At the ML-r²SCAN level, Ir₈MgY₃ (space group R3m, rhombohedral) shows a R at the reflectance dip of 65 %. At the ML-r²SCAN level, Sr3Ti4Zn3Te4Ir6 (space group P4/mmm) shows a R at the reflectance dip of 41 %. According to ML-r²SCAN, Mg₆BaSi₂ (space group P4/mmm, tetragonal) has a R at the reflectance dip of 62 %. According to ML-r²SCAN+rVV10, La₄SbAs₃ (space group Pmmm, orthorhombic) has a R at the reflectance dip of 32 %.